A fitted model's guesses for materials that may not exist (not calculations).

compound  space group  system  functional  remark  result
LuRhAl  P-3m1  -  ML-r²SCAN  -  formation enthalpy -0.9 eV per atom
Rb5Na3Li2Tl5Bi5  P1  thallium-site lead  an ML model of the study of a defect (r2SCAN+rVV10, against HSE06's band edges)  further charges may be stable  defect formation energy E_f (EF at midgap, most favorable chemical potentials) 0.3 eV
Y14In35FeAg21Ru  Pmmn  -  ML-r²SCAN  -  resistivity ρ at 300 K 54 μΩ cm
Cd3SeS2  Fdd2  Y on Cd's site  ML-HSE  further charges may be stable  (+1/0) charge transition level above the VBM 1.9 eV